a-HfO2–Al2O3–Y2O3 (82.4 mol% HfO2, 10 mol% Al2O3, 7.6 mol% Y2O3) | ML-r2SCAN with HSE06's shift (remark: a learned potential made the glass; this method failed a lab check) | predicted Tauc gap 5.57 eV
amorphous Sn49In33Co9Ta9 oxide | ML-r2SCAN with HSE06's shift (remark: a learned potential made the glass; this method failed a lab check) | predicted Tauc gap 2.71 eV
a-HfO2–ZrO2–SrO (78 mol% HfO2, 15 mol% ZrO2, 7 mol% SrO) | ML-r2SCAN with HSE06's shift (remark: a learned potential made the glass; this method failed a lab check) | predicted Tauc gap 5.39 eV
amorphous La51Ti38Mn11 oxide | ML-r2SCAN with HSE06's shift (remark: a learned potential made the glass; this method failed a lab check) | predicted Tauc gap 4.27 eV
a-Si54Te46 (at.%) | ML-r2SCAN with HSE06's shift (remark: a learned potential made the glass; this method failed a lab check) | predicted Tauc gap 1.10 eV
amorphous Lu54Ba46 oxide | ML-r2SCAN with HSE06's shift (remark: a learned potential made the glass; this method failed a lab check) | predicted Tauc gap 4.27 eV
a-B2O3–BaO (47.1 mol% B2O3, 52.9 mol% BaO) | ML-r2SCAN with HSE06's shift (remark: a learned potential made the glass; this method failed a lab check) | predicted Tauc gap 6.15 eV
a-Nb48Si41As11 (at.%) | ML-r2SCAN with HSE06's shift (remark: a learned potential made the glass; this method failed a lab check) | predicted Tauc gap 2.78 eV